Neither calculated nor measured, every value below is a machine-learned model's estimate of what the named method would find. Some random noise has been added.

The ML-r2SCAN functional places the interfacial work of separation (both surfaces relaxed, impurity retained by the one that binds it more strongly) for Al3Sc(111) deposited over 10.6 H atoms per square nanometre on IrO2(100) (rutile structure) (remark: not checked against measurements) at about 4.31 J/m2.
When Zn(0001) on C-ended WC(0001) (tungsten carbide structure) with an amount of F equivalent to 2/3 ML between them (remark: not checked against measurements) is treated with ML-r2SCAN, the relaxed film-substrate work of separation is 1.9 J/m².
For the impurity-modified work of separation of the Sc(0001)-on-CrB-type VB(101) interface carrying 4.4e14 Mn atoms per square centimetre (remark: this method has passed no lab check, and failed one on pairs that react), ML-r2SCAN+rVV10 yields 4.4 J/m².
Applied to Pb(001) on Pd2Si(10-11) (Fe2P structure) with a sheet density of 1.2e15 O atoms per cm² between them (remark: this method has passed no lab check, and failed one on pairs that react), ML-r2SCAN+rVV10 gives the impurity-modified work of separation as 2.0 J/m².
Result for Ni(111) on α-silicon nitride-type Si3N4(0001) with 5.8 atoms of N per square nanometre where the two meet (remark: not checked against measurements), ML-r2SCAN level, relaxed work of separation (impurity left on the energetically preferred surface): 1.57 J/m².
Property: relaxed separation work (lower of the values for leaving the impurity on the film or on the substrate); system: an interface holding H at a coverage of 1 ML between Ca(111) and B-ended CuAl2-type W2B(001) (remark: not checked against measurements); ML-r2SCAN value: 1.38 J/m2.
For a system consisting of Si-ended CoSi(111) (FeSi structure) covered first with O at 1.22 monolayer coverage and then with Sb(0001) (remark: not checked against measurements), the ML-r2SCAN relaxed film-substrate work of separation is 0.46 J/m2.
This section concerns In(101) on ZrO2(111) (baddeleyite structure) with 11.5 atoms/nm² of N trapped beneath the film (remark: this method failed a lab check: a work of adhesion's change between two substrates), whose separation energy per unit area (after relaxation, impurity kept on the side that minimizes the energy) in ML-r2SCAN+rVV10 is 0.62 J/m².
